Estimated by a model fitted to DFT

crystal  method  remark  W$_{sep}$ [J/m²]
rhombohedral LaCuO$_3$ (01-12) grown on cubic gallium arsenide (100)  surrogate r2SCAN+rVV10  this method failed a lab check: work of separation  2.86
orthorhombic cesium lead bromide (010) grown on spinel cobalt(II,III) oxide (100)  surrogate r2SCAN+rVV10  -  1.02
fcc copper (111) grown on cubic potassium oxide (110)  surrogate r2SCAN+rVV10  this method failed a lab check: work of separation  0.97
Fd-3m Bi2Ir2O7(111) on R-3m PdCoO2(0001)  surrogate r2SCAN+rVV10  -  3.26
tetragonal NaMgAs (101) grown on tetragonal Sr$_2$ZnN$_2$ (001)  surrogate r2SCAN+rVV10  -  1.11
cubic PtSn$_2$ (111) grown on α-Mg$_3$Sb$_2$ (0001)  surrogate r2SCAN+rVV10  this method failed a lab check: work of separation  1.39
Pm-3m LaPb3(100) on P4132 Ta3Al2C(100)  surrogate r2SCAN+rVV10  -  2.55
monoclinic Pd$_7$Se$_2$ (001) grown on cubic lanthanum nitride (100)  surrogate r2SCAN+rVV10  this method failed a lab check: work of separation  2.17
Cmcm ZrSi2(001) on R-3m PtCoO2(0001)  surrogate r2SCAN+rVV10  -  6.06
tetragonal tungsten trioxide (001) grown on monoclinic bismuth vanadate (010)  surrogate r2SCAN+rVV10  -  0.5
hexagonal palladium monotelluride (0001) grown on rhombohedral Bi$_2$Te$_2$S (0001)  surrogate r2SCAN+rVV10  this method failed a lab check: work of separation  0.84
P-62m TaN(10-10) on C2/m Ga2O3(100)  surrogate r2SCAN+rVV10  this method failed a lab check: work of separation  2.29
Fm-3m Ag(110) on P63/mmc Sc2O2S(0001)  surrogate r2SCAN+rVV10  this method failed a lab check: work of separation  0.66
fcc gold (110) grown on hexagonal ruthenium (0001)  surrogate r2SCAN+rVV10  -  3.14
tetragonal dicobalt boride (101) grown on tetragonal Ta$_3$B$_2$ (100)  surrogate r2SCAN+rVV10  -  4.83
rhombohedral Bi$_4$Se$_3$ (0001) grown on cubic cadmium selenide (111)A  surrogate r2SCAN+rVV10  this method failed a lab check: work of separation  0.4